Ni7Fe4Mg7O18 in C2/m by ML-r²SCAN+U and HSE06 → electronic permittivity 4.12